Q: What does ML-r2SCAN meta-GGA give for Cu3Ni27PdPt6 (space group I4/mcm)?
A: The plasma frequency is 4.73 eV.

Q: What does ML-r2SCAN meta-GGA give for monoclinic Ag2Zn5 (space group C2/c)?
A: The plasma frequency is 7.40 eV.

Q: What does ML-r2SCAN meta-GGA give for BaHf2Te3 (space group Immm)?
A: The plasma frequency is 2.37 eV.

Task: estimate the ML-r2SCAN meta-GGA result for cubic AlRu2Sc (space group Fm-3m).
Answer: plasma frequency 5.83 eV

Q: What does ML-r2SCAN+rVV10 give for tetragonal HgY5Sb4Te2 (space group I4/m)?
A: The plasma frequency is 2.53 eV.

Q: What does ML-r2SCAN meta-GGA give for monoclinic Ga6MoMn (space group C2/m)?
A: The plasma frequency is 2.31 eV.

Task: estimate the ML-r2SCAN meta-GGA result for monoclinic CoMnY2Si2C (space group Cm).
Answer: plasma frequency 1.98 eV

Q: What does ML-r2SCAN meta-GGA give for Nb2Cu2Cd (space group P4/mbm)?
A: The plasma frequency is 2.75 eV.

Task: estimate the ML-r2SCAN meta-GGA result for orthorhombic AgFeCa3 (space group Fmmm).
Answer: plasma frequency 2.72 eV

Q: What does ML-r2SCAN meta-GGA give for trigonal Pt7Ni6Cu10Co2 (space group P-3m1)?
A: The plasma frequency is 4.92 eV.

Task: estimate the ML-r2SCAN meta-GGA result for Ca6HfZrPt8 (space group P-1).
Answer: plasma frequency 3.76 eV

Q: What does ML-r2SCAN meta-GGA give for monoclinic NiCo5 (space group C2/m)?
A: The plasma frequency is 7.10 eV.

Task: estimate the ML-r2SCAN meta-GGA result for monoclinic Ga2IrMg2 (space group C2/m).
Answer: plasma frequency 4.94 eV

Q: What does ML-r2SCAN+rVV10, from the Fermi surface give for monoclinic Hf2InSe4 (space group P2/m)?
A: The ⟨ωp⟩ is 2.93 eV.

Q: What does ML-r2SCAN meta-GGA give for Sr4MgZn2 (space group P-3m1)?
A: The plasma frequency is 2.86 eV.

Q: What does ML-r2SCAN meta-GGA give for monoclinic AuSnInY2 (space group C2/m)?
A: The plasma frequency is 2.81 eV.